# Predictions of a model fitted to DFT for known or invented materials (not first-principles results)

Calculations on orthorhombic Hf5Ti4Ir intermetallic (space group No. 25) with ML-DFT (r2SCAN) yield a rms Fermi velocity of 2.01 ×10⁵ m/s.

With ML-DFT (r2SCAN), we obtain for Mg3AuGa3 (space group C2/m) a reflectance (550 nm) of 64.3 %.

Calculations on tetragonal Sr4Zn10Cu4Ni5 intermetallic (space group No. 115) with ML-DFT (r2SCAN) yield a magnetic moment of 0.001 μB per atom.

With ML-DFT (r2SCAN), we obtain for monoclinic Sr3AuIn3 intermetallic (space group No. 12) a reflectance (650 nm) of 57.0 %.

Calculations on monoclinic Li3ScBr6 (lithium scandium bromide) (space group No. 14) with ML-r²SCAN+rVV10 yield a predicted gap slope with log volume of 0.60 eV.

With ML-DFT (r2SCAN), we obtain for tetragonal FeNiGa2 intermetallic (space group No. 123) a spin polarisation at Fermi level of -7 %.

Calculations on the Na(110)–Ta-terminated Ta2N(10−11) (ε-Fe2N type) interface with ML-r²SCAN+rVV10 yield a spacing of 1.95 Å.

With ML-DFT (r2SCAN), we obtain for orthorhombic gadolinium indium bismuth phosphide (Gd6In21Bi3P5) (space group No. 63) a cohesive energy of 3.29 eV/atom.

With ML-r²SCAN+rVV10, we obtain for tetragonal silver mercury zinc telluride (AgHg8Zn23Te32) (space group No. 111) a volume of 29.6 Å³ per atom.

Calculations on ZrSc7Ag6Sn2Bi14 (space group P3m1) with ML-r²SCAN+rVV10 yield a lowest plasmon of 13.6 eV.

With ML-DFT (r2SCAN), we obtain for cubic GdRh2 intermetallic (space group No. 227) a mean interband ε2 from 800 to 2500 nm of 57.4.

Calculations on orthorhombic SbBiO3 (space group No. 62) with ML-hybrid DFT (HSE06) yield a birefringence of 0.134.

Calculations on orthorhombic Ge2CN4(100) (space group No. 41) (from the bulk band edges) with ML-hybrid DFT (HSE06) yield an electron affinity of 2.86 eV.

Calculations on orthorhombic cesium magnesium palladium fluoride (CsMgPdF6) (space group No. 62) with ML-DFT (r2SCAN) yield an elastic constant (C66) of 21.5 GPa.

With ML-r²SCAN+U+rVV10, we obtain for VN6H18Br7 (space group C2/m) a gap slope with pressure of -33 meV/GPa.

Calculations on RuH2Cl6 (space group C2/c) with ML-r²SCAN+rVV10 and r²SCAN yield an electron Frohlich coupling of 3.62.